Estimated by a model fitted to DFT

Task: estimate the ML-hybrid DFT (HSE06) result for the C_N–Y_Ga center in GaN.
Answer: complex binding energy ((C_N-Y_Ga)⁰ from C_N⁰ + Y_Ga⁰, energy released on pairing) 0.18 eV

Q: What does ML-hybrid DFT (HSE06) give for the Li_Be–V_O center in α-BeO?
A: The complex binding energy ((Li_Be-V_O)⁰ from Li_Be⁻ + V_O⁺, energy released on pairing) is 1.62 eV.

Q: What does ML-hybrid DFT (HSE06) give for As migration by the interstitial mechanism in SrTiO3 (I4/mcm) (tetragonal, charge +5)?
A: The migration barrier is 1.58 eV.

Task: estimate the ML-hybrid DFT (HSE06) result for Ga on Zr's site next to I on O's site in monoclinic ZrO2 (P21/c) (remark: shallow levels aren't counted).
Answer: (2+/0) level relative to the valence band maximum 1.01 eV